# Estimates from a network trained on simulations for possibly hypothetical materials (not calculations)

| crystal | symmetry | case | method | remark | result |
|---|---|---|---|---|---|
| NiAlSiO5 | No. 58 | (110) slab | ML-r2SCAN | - | ionization energy 7.65 eV |
| amorphous As55Ge25Te20 | - | - | ML-r2SCAN+rVV10 | a learned potential made the glass | Young's modulus 31.6 GPa |
| film of In2O3(100) on Ge(111) | - | - | ML-r2SCAN+rVV10 | this method failed a lab check | work of separation 1.95 J/m² |
| Na4Sn3Se8 | No. 68 | neutral selenium-site vacancy, Se-rich limit | ML-r2SCAN+rVV10 | - | formation energy 1.20 eV |
| Sr0.5Ca0.5SnO3/Ba0.5Pb0.5HfO3 on a (001) SrSnO3 substrate | - | - | an ML model of a dielectric-dependent hybrid with spin–orbit coupling | this method failed a lab check | hole barrier from the first layer into the second -1.16 eV |
| LaFeRu | No. 74 | - | ML-r2SCAN | - | phonon-limited resistivity at 300 K 68 μΩ cm |
| amorphous Fe67B21P12 | - | - | ML-r2SCAN | a learned potential made the glass; the modulus is about 15% above a fully relaxed glass's | Young's modulus 178 GPa |
| amorphous SiScOxNy (Si:Sc = 60:40, O:N = 73:27) | - | - | an ML model of a learned potential | - | density 3.04 g/cm³ |
| 4H-SiC channel with an a-Y0.7B0.3O1.5 dielectric | - | - | ML-r2SCAN with hybrid band edges | a learned potential made the glass; this method failed a lab check | electron barrier 0.75 eV |
| film of PtSi(100) on PtSn(10-10) | - | - | ML-r2SCAN+rVV10 | this method failed a lab check | work of separation 2.24 J/m² |
| C10H8CaN6O4S2 | No. 2 | - | ML-r2SCAN+rVV10 | without LO-TO splitting | highest zone-center phonon 3406 cm⁻¹ |
| Sc4GaBiN | Cmcm | - | ML-r2SCAN | - | phonon-limited resistivity at 300 K 84 μΩ cm |